Predictions of a model fitted to DFT (not calculations).

ML-r2SCAN run on Bi3Ni on a-SiO2 (remark: a learned potential made the glass; this method failed a lab check) finished: effective work function = 4.1 eV